All values below are estimates from a machine-learned model of what the named method would give, not calculations or measurements. Some random noise has been added.

What does ML-r2SCAN give for the best-site segregation energy (interface minus semiconductor interior) of Bi substituting for Si at the interface of amorphous Al0.5Ca0.5O0.91N0.23 on Si3Ge(001) (remark: an idealized interface; a learned potential made the glass)? about -0.4 eV.
Our ML-r2SCAN estimate of the segregation energy (energy change on moving the dopant from inside the semiconductor to its most stable interface site) for the Nb_i defect at the interface that Si(001) forms with amorphous In0.8Nb0.2O1.7 (remark: an idealized interface; a learned potential made the glass) is -0.6 eV.
For reference, the ML-r2SCAN interface segregation energy for the Hf interstitial at the Si(001) face beneath a layer of RhSb (remark: an idealized interface) is -2.88 eV.
The ML-r2SCAN prediction for the dopant segregation energy of P substituting for Ge at the Re/Ge(110) interface (remark: an idealized interface) is about -1.6 eV.
For reference, the ML-r2SCAN interfacial dopant segregation energy for the H interstitial placed at the TiSi2-on-SiGe(110) interface (remark: an idealized interface) is -1.6 eV.
